Estimated by a model fitted to DFT

ML-r2SCAN gives tantalum-vacancy-assisted migration of tantalum-site rhenium in TaC (Fm-3m, no. 225) (rock-salt) a migration barrier of 4.97 eV.
surrogate HSE06 predicts that lithium substituting for aluminum adjacent to interstitial chlorine in sapphire (Al2O3) has an association energy (energy released on pairing) for Li_Al[+] + Cl_i[+] → (Li_Al–Cl_i)[2+] of 1.59 eV.
surrogate HSE06 predicts that gallium substituting for yttrium adjacent to nitrogen substituting for oxygen in cubic Y2O3 (Ia-3, no. 206) has an association energy (energy released on pairing) for Ga_Y[0] + N_O[2+] → (Ga_Y–N_O)[2+] of 1.5 eV.
ML-estimated HSE06 predicts that lithium substituting for silicon adjacent to interstitial lithium in quartz (SiO2) (P3_221, no. 154) has an association energy (energy released on pairing) for Li_Si[2-] + Li_i[+] → (Li_Si–Li_i)[-] of 3.32 eV.
ML-estimated HSE06 gives arsenic substituting for silicon adjacent to zinc substituting for carbon in 4H-SiC (P6_3mc, no. 186) (remark: shallow levels aren't counted) a (+/2+) level's depth below the conduction band minimum of 3 eV.
estimated HSE06 predicts that hafnium substituting for gallium adjacent to interstitial carbon in GaN has an association energy (energy released on pairing) for neutral defects of 1.46 eV.
ML-HSE06 predicts that manganese substituting for aluminum adjacent to tin substituting for aluminum in AlN has an association energy (energy released on pairing) for Mn_Al[-] + Sn_Al[+] → (Mn_Al–Sn_Al)[0] of 0.61 eV.
ML-predicted HSE06 predicts that copper substituting for boron adjacent to manganese substituting for boron in h-BN (P6_3/mmc, no. 194) (remark: shallow levels aren't counted) has a (3-/2-) level relative to the valence band maximum of 5.06 eV.
ML-predicted HSE06 predicts that Nb on Hf's site next to interstitial Cr in monoclinic HfO2 (P21/c) has an association energy (energy released on pairing) for Nb_Hf[0] + Cr_i[+] → (Nb_Hf–Cr_i)[+] of 0.48 eV.
ML-estimated HSE06 predicts that tin substituting for tungsten adjacent to zinc substituting for tungsten in 2H-WSe2 has an association energy (energy released on pairing) for neutral defects of 0.39 eV.
ML-estimated HSE06 gives Na on In's site next to Si on In's site in bixbyite In2O3 (Ia-3) an association energy (energy released on pairing) for neutral defects of 2.94 eV.
ML-estimated HSE06 predicts that barium substituting for silicon adjacent to gallium substituting for silicon in beta-Si3N4 has an association energy (energy released on pairing) for p-type limit, EF = Ev of 0.8 eV.
estimated HSE06 gives copper substituting for zinc adjacent to interstitial potassium in ZnTe an association energy (energy released on pairing) for p-type limit, EF = Ev of 0.2 eV.
ML-HSE06 gives As on O's site next to In on Ge's site in rutile GeO2 (P42/mnm) an association energy (energy released on pairing) for As_O[+] + In_Ge[-] → (As_O–In_Ge)[0] of 0.54 eV.
ML-HSE06 gives In on Sc's site next to Sb on Sc's site in cubic Sc2O3 (Ia-3) (remark: shallow levels aren't counted) a (0/2+) level's depth below the conduction band minimum of 2.27 eV.
ML-estimated HSE06 predicts that Ga on O's site next to interstitial Cu in monoclinic ZrO2 (P21/c) (remark: shallow levels aren't counted) has a (+/2+) level relative to the valence band maximum of 2.65 eV.
surrogate HSE06 predicts that As on La's site next to a vacancy of La in hexagonal La2O3 (P-3m1) (remark: shallow levels aren't counted) has a (7-/5-) level's depth below the conduction band minimum of 0.44 eV.
ML-HSE06 predicts that Ge on Ga's site next to interstitial Na in beta-Ga2O3 (C2/m) has an association energy (energy released on pairing) for neutral defects of -0.05 eV.
surrogate HSE06 gives cadmium substituting for magnesium adjacent to sodium substituting for magnesium in MgO an association energy (energy released on pairing) for Cd_Mg[+] + Na_Mg[-] → (Cd_Mg–Na_Mg)[0] of 0.49 eV.
ML-HSE06 gives interstitial C next to interstitial Cl in diamond cubic Si (Fd-3m) an association energy (energy released on pairing) for C_i[-] + Cl_i[0] → (C_i–Cl_i)[-] of 2.23 eV.
surrogate HSE06 predicts that interstitial chlorine adjacent to a silicon self-interstitial in sinoite (Si2N2O) has an association energy (energy released on pairing) for n-type limit, EF = Ec of -0.16 eV.
ML-predicted HSE06 predicts that oxygen substituting for arsenic adjacent to interstitial iron in GaAs has an association energy (energy released on pairing) for O_As[+] + Fe_i[0] → (O_As–Fe_i)[+] of 0.43 eV.
surrogate HSE06 gives a substitutional gallium dopant adjacent to interstitial carbon in Ge an association energy (energy released on pairing) for Ga_Ge[-] + C_i[0] → (Ga_Ge–C_i)[-] of 0.39 eV.
surrogate HSE06 predicts that molybdenum substituting for titanium adjacent to interstitial copper in anatase TiO2 has an association energy (energy released on pairing) for neutral defects of 0.16 eV.